Machine-learning estimates, not calculations

wurtzite GaN, extra Cu atom between lattice sites with the Hf-on-Ga substitution as its nearest neighbour; ML-estimated HSE06 (remark: shallow levels aren't counted); transition level above valence band (+3/+2): 0.03 eV
zinc-blende ZnSe (F-43m), Al substituting for Zn as a nearest neighbour of a single Hf atom replacing Zn; estimated HSE06 (remark: shallow levels aren't counted); (+3/+2) level measured from the valence band maximum: 1.64 eV
ceria (CeO2) (Fm-3m), N on O's site next to interstitial vanadium (V, which isn't a vacancy); estimated HSE (remark: shallow levels aren't counted); (1−/0) CTL above the VBM: 3.36 eV
cubic Y2O3 (Ia-3), P_O substitution next to a Si_Y substitution; ML-HSE06 (remark: shallow levels aren't counted); +2/0 level, VBM-referenced: 2.6 eV
wurtzite AlN, complex of arsenic in place of one nitrogen atom and an extra, interstitial carbon atom; surrogate HSE06 (remark: shallow levels aren't counted); energy of the +4/+2 transition above the valence band top: 0.74 eV
polar orthorhombic HfO2, Ni interstitial and Lu at a site normally held by Hf side by side; ML-HSE06 (remark: shallow levels aren't counted); 0/-1 level relative to the VBM: 3.44 eV
beta-Ga2O3 (C2/m), C-on-O substitution directly beside the Ni-on-Ga substitution; ML-predicted HSE06 (remark: shallow levels aren't counted); +5/+3 charge-state transition energy above the VBM: 1.07 eV
Hf0.5Zr0.5O2 in hafnia's polar orthorhombic form, with Hf and Zr in alternate (001) planes, first-neighbour pair formed by Ag substituting for Hf and the Ge_Hf substitutional defect; surrogate HSE06 (remark: shallow levels aren't counted); energy of the 0/-1 transition above the valence band top: 0.87 eV